Estimates, from a fitted model

compound | ML-estimated band gap [eV]
Na2Ho2Ti3O10 = 3.44
HoFe0.74Cr0.26O3 = 1.94
Fe$_{6}$O$_{14}$Sr$_{5}$ = 2.01
Al$_{2}$CdSe$_{0.8}$S$_{3.2}$ = 3.63
CsCd$_{0.5}$Hg$_{0.5}$SbSe$_{3}$ (No. 63) = 1.73
sodium permanganate = 2.01
LiNd$_{3}$P$_{2}$S$_{10}$ = 2.85
CuInO$_{3}$ = 1.60
Rb2PtBr6 = 1.81
CsS$_{3}$YZn = 3.32
Ba2CoS0.1Mo0.9O6 = 1.75
Cr$_{2}$GeSe$_{4}$ = 0.79
Fe2MnS4 = 0.77